Estimates from a network trained on simulations for real and hypothetical materials

Q: What does ML-r²SCAN+rVV10 give for Be2WS5 (P2/c)?
A: The estimated VBM–CBM gap is 0.51 eV.

Task: estimate the ML-r²SCAN result for YCo2B2Ir2 (I-4m2).
Answer: estimated VBM–CBM gap 0.00 eV

Task: estimate the ML-r²SCAN+U result for K3UTa2O9 (P-3m1, No. 164).
Answer: estimated VBM–CBM gap 2.36 eV

Q: What does ML-r²SCAN+rVV10 give for Sr2Ir2Zn (Immm, No. 71)?
A: The estimated VBM–CBM gap is 0.00 eV.